At the ML-r2SCAN meta-GGA level, the NbRh3/SiGe(001) interface shows an interface energy of -0.44 J/m^2.

According to an ML model of the study of adsorption in HSE06 (starting from r2SCAN's structures), a (11-20)-oriented surface of AuIrIn (P-62m) has a HSE06-calculated sulfur adsorption energy ΔE_S of -1.21 eV.

At the ML-HSE06+D3 level, NaCeGa4S8 (Fddd) shows a predicted electronic band gap of 3.24 eV.

At the ML-r2SCAN+U level, La12OCl34 (P2/m) (calculated at 300 K) shows a κ_lat without phonon-isotope scattering of 0.71 W/(m K).